Machine-learning estimates, not calculations

| crystal | space group | system | functional | remark | result |
|---|---|---|---|---|---|
| α-Al2O3 | - | complex of a Be_Al substitution and Ge at an Al site | ML-estimated HSE06 | shallow levels aren't counted | transition level above valence band (+1/0) 0.7 eV |
| 4H-SiC | P63mc | interstitial Cr immediately neighbouring the F_C substitutional defect | estimated HSE06 | shallow levels aren't counted | +1/0 thermodynamic level (from VBM) 2.21 eV |